Estimates, from a fitted model

compound | ML-estimated unit-cell parameter a [Å]
Sr₁.₈Ni₁.₂O₄ (space group Fd-3m): 9.86
Zn₀.₃Ni₀.₇F₂ (space group P4₂/mnm): 4.680
GePbSe₂ (space group Fm-3m): 6.36
NaZn₄P₃ (space group R-3m): 3.981
Sc2I3N4 (space group P-3m1): 5.253
V₂Zn₃WSn₃O₁₄ (space group P321): 7.99
Ga2Te (space group P63/mmc): 4.028
Ta₄Si₉In₃ (space group P-62c): 5.568
Sm₄PdAg (space group F-43m): 10.87
V₂H₁₅C₆N₃O (space group P-3): 8.96
O₀.₁₅Mn₂.₈₅GaN₀.₈₉ (space group Pm-3m): 4.011
Pt₃O₂ (space group P6₃/mmc): 4.113
CeZn2Ru (space group P4/nmm): 5.875
Cs₁₂Sb₄Te₁₃ (space group I-43m): 12.56
CdSr3TiO6 (space group R-3c): 8.66
Zn₈SI₈O (space group P4): 10.29
H₈N₂Se (space group I4₁md): 8.75
PPtRh (space group P4/nmm): 3.762
DyNi2In2 (space group I4/mmm): 5.417
KOs2 (space group Fd-3m): 7.35
Eu₄I₆S (space group P6₃mc): 9.36
Ti0.82Ta0.1Al1.026Co0.054 (space group P4/mmm): 3.341
Ba₃LiAl (space group P6₃/mmc): 7.50
Al₁₀Cu₂O₁₇ (space group Fd-3m): 7.99